A fitted model's guesses for known or invented materials:

* hexagonal K2CuZn2P3(11-20) surface (P63/mmc), from the bulk band edges: ML-HSE06 hybrid DFT ionization potential 3.73 eV
* tetragonal Ag2MgSnS4(001) surface (P-42m), from the bulk band edges: ML-HSE06 hybrid DFT ionization potential 5.77 eV
* monoclinic FrTaBr6(13-2) surface (C2/c), from the bulk band edges: ML-r2SCAN+rVV10 ionization potential 6.90 eV
* Be2TeSe (P-4m2), (110) surface, from the bulk band edges: ML-HSE06 hybrid DFT ionization potential 5.84 eV